Predictions of a model fitted to DFT for real and hypothetical materials

formula & symmetry & system & functional & work function φ [eV] \\
\hline
Mg3HfIr4 & Im-3m & (111) surface & ML-DFT-PBEsol & 4.3 \\
tetragonal Mg$_8$Ag$_4$Bi$_{14}$Pd$_2$Rh & I-4m2 & (112) slab & ML-DFT-r2SCAN & 4.2 \\